Estimates for ideal, clean interfaces

Compound & Theory & Remark & Work of separation W$_{sep}$ [J m⁻²] \\
\hline
hexagonal NbGe$_{2}$(10-10) with a hexagonal NbSi$_{2}$(10-10) overlayer & ML-predicted r²SCAN+rVV10 & - & 4.42 \\
Os(0001) bonded to rutile-type MgF$_{2}$(100) & ML-predicted r²SCAN+rVV10 & this method failed a lab check: a work of adhesion's change between two substrates & 0.51 \\
La(111) bonded to Al$_{2}$O$_{3}$(01−12) (corundum type) & ML-predicted r²SCAN+rVV10 & this method failed a lab check: a work of adhesion's change between two substrates & 1.57 \\
Ru(0001) on PtSi(111) (MnP structure) & ML-predicted r²SCAN+rVV10 & this method has passed no lab check, and failed one on pairs that react & 3.81 \\